Estimated by a model fitted to DFT

Task: estimate the ML-predicted r2SCAN+rVV10 result for a NiMnSb(110) (F-43m)/SiO2(100) (P4_12_12) stack (remark: this method failed a lab check: work of separation).
Answer: separation work 2.03 J m-2

Task: estimate the ML-predicted r2SCAN+rVV10 result for the C40-structured NbSi2(0001)–Pb(111) interface (remark: this method has passed no lab check, and failed one on pairs that react).
Answer: ideal work of separation (W_sep) 1.6 J m-2

Task: estimate the ML-predicted r2SCAN+rVV10 result for a SnTe(110) (Fm-3m)/CdZnTe2(100) (P-4m2) [zincblende (110)] stack.
Answer: separation work 0.57 J m-2

Q: What does ML-predicted r2SCAN+rVV10 give for Pm-3m ScPt(110) on Fm-3m Ag(111)?
A: The separation work is 2.19 J m-2.

Q: What does ML-predicted r2SCAN+rVV10 give for a Nb2AlC(0001) (P6_3/mmc)/AlP(100) (F-43m) stack (remark: this method failed a lab check: work of separation)?
A: The separation work is 3.24 J m-2.

Task: estimate the ML-predicted r2SCAN+rVV10 result for Fmmm Rb2P3(111) on F-43m AlSb(110).
Answer: separation work 0.55 J m-2

Task: estimate the ML-predicted r2SCAN+rVV10 result for a HoTe(100) (Fm-3m)/K2Se(110) (Fm-3m) stack (remark: this method failed a lab check: work of separation).
Answer: separation work 0.42 J m-2

Q: What does ML-predicted r2SCAN+rVV10 give for a Ti2N(111) (P4_2/mnm)/Po(100) (Pm-3m) stack?
A: The separation work is 2.25 J m-2.

Task: estimate the ML-predicted r2SCAN+rVV10 result for a Ta2Se(001) (P4/nmm)/Ti(0001) (P6_3/mmc) stack.
Answer: separation work 2.05 J m-2

Q: What does ML-predicted r2SCAN+rVV10 give for a MnF2(100) (P4_2/mnm)/NaI(100) (Fm-3m) stack?
A: The separation work is 0.27 J m-2.

Task: estimate the ML-predicted r2SCAN+rVV10 result for a Co2FeAl(110) (Fm-3m)/CoPt(100) (P4/mmm) stack.
Answer: separation work 4.05 J m-2

Q: What does ML-predicted r2SCAN+rVV10 give for a NbAs2(001) (C2/m)/IrO2(110) (P4_2/mnm) stack?
A: The separation work is 3.62 J m-2.

Task: estimate the ML-predicted r2SCAN+rVV10 result for P63/mmc MoTe2(0001) on P63/m Ba4Ta2O9(0001).
Answer: separation work 0.27 J m-2

Task: estimate the ML-predicted r2SCAN+rVV10 result for Pbcn FeAl3Si2(001) on C2/m TiO(20-1).
Answer: separation work 2.08 J m-2

Q: What does ML-predicted r2SCAN+rVV10 give for a SrMg2As2(0001) (P-3m1)/AgCl(110) (Fm-3m) stack?
A: The separation work is 1.25 J m-2.

Task: estimate the ML-predicted r2SCAN+rVV10 result for an Au(111) (Fm-3m)/Nb3Au(110) (Pm-3n) stack.
Answer: separation work 3.9 J m-2